ML estimates for possibly hypothetical materials (not calculations):

## In$_{0.375}$Ga$_{0.625}$As$_{0.4375}$Sb$_{0.5625}$/Al$_{0.5}$Ga$_{0.5}$As$_{0.375}$Sb$_{0.625}$ interface (substrate: InAs(001))
ML-HSE06 + spin-orbit coupling results
remark: this method failed a lab check
electron barrier from In$_{0.375}$Ga$_{0.625}$As$_{0.4375}$Sb$_{0.5625}$ into Al$_{0.5}$Ga$_{0.5}$As$_{0.375}$Sb$_{0.625}$: 0.6 eV

## cubic CGa$_{2}$Hf$_{3}$ (No. 213), single Ga ↔ Hf site swap, charge: 0
ML-r²SCAN results
energy cost of swapping two nearby atoms: 3.2 eV

## orthorhombic SiSr$_{2}$ (No. 62), $\mathrm{B_{Si}}$
ML-HSE results
remark: further charges may be stable
(-/0) acceptor level above the valence band: 0.7 eV

## CeMn2O5 (P-1)
ML-r2SCAN+U results
effective mass of holes: 5 m0

## In$_{0.25}$Ga$_{0.75}$As$_{0.75}$Sb$_{0.25}$/GaSb$_{0.5}$As$_{0.5}$ interface (substrate: In$_{0.5}$Al$_{0.5}$As(110))
ML-HSE06 + spin-orbit coupling results
remark: this method failed a lab check
electron barrier from In$_{0.25}$Ga$_{0.75}$As$_{0.75}$Sb$_{0.25}$ into GaAs$_{0.5}$Sb$_{0.5}$: 0.3 eV

## tetragonal CoFe$_{2}$Si(112) surface (No. 129)
ML-r²SCAN results
work function Φ: 4.7 eV

## V2C on Ga2AsP(001)
ML-r2SCAN with HSE06 band edges results
remark: this method failed a lab check
E$_{c}$ − E$_{F}$ at the interface: 1.0 eV

## hexagonal Co$_{12}$P$_{7}$Pr$_{2}$ (No. 174)
ML-r²SCAN results
E$_{form}$: -0.7 eV atom⁻¹

## In/InAlAs$_{2}$ (110) interface
ML-r²SCAN results
interfacial energy γ: 0.3 J m⁻²

## Al$_{0.8125}$In$_{0.1875}$Sb/Ga$_{0.5625}$Al$_{0.4375}$Sb interface (substrate: InP(001))
ML-HSE06 + spin-orbit coupling results
remark: this method failed a lab check
hole barrier from In$_{0.1875}$Al$_{0.8125}$Sb into Al$_{0.4375}$Ga$_{0.5625}$Sb: -0.1 eV

## rhombohedral C$_{2}$SmTb$_{3}$(0001) surface (No. 166)
ML-vdW-DF3-opt2 results
surface energy γ: 0.8 J m⁻²

## monoclinic P$_{2}$Se$_{2}$Te (No. 12)
ML-DD-RSH-CAM with spin-orbit coupling results
predicted band-gap energy: 0.8 eV

## film of crystalline AuNb on amorphous HfO$_{2}$
ML-r²SCAN results
remark: a learned potential made the glass
unrelaxed work of separation: 2.7 J m⁻²

## AgNbO$_{3}$/KTaO$_{3}$ interface (substrate: K$_{0.5}$Ag$_{0.5}$TaO$_{3}$(001))
an ML model of a dielectric-dependent hybrid + spin-orbit coupling results
remark: this method failed a lab check
hole barrier from AgNbO$_{3}$ into KTaO$_{3}$: 0.9 eV

## two-layer CoCl$_{3}$
ML-r2SCAN+rVV10 results
remark: this method failed a lab check
ideal work of separation: 0.21 J m⁻²

## monoclinic Cl$_{6}$K$_{2}$Na$_{3}$Tl (No. 12)
ML-r2SCAN+rVV10 results
G-modulus: 12 GPa